Q: What does ML-r²SCAN+rVV10 give for melt-quenched amorphous Te60Ba23Zr17 (remark: a learned potential made the glass)?
A: The Young's modulus (Y) is 27.6 GPa.

Task: estimate the ML-r²SCAN+rVV10 result for melt-quenched amorphous MgO-SiO2-B2O3-TiO2 (molar ratio 54.1:28.1:8.1:9.7) (remark: a learned potential made the glass).
Answer: Young's modulus (Y) 96 GPa

Task: estimate the ML-r²SCAN+rVV10 result for melt-quenched amorphous Sb37Te32Se31 (remark: a learned potential made the glass).
Answer: Young's modulus (Y) 20.0 GPa

Q: What does ML-r²SCAN+rVV10 give for amorphous Hf45Si9Te33Se13 (remark: a learned potential made the glass)?
A: The Young's modulus (Y) is 58 GPa.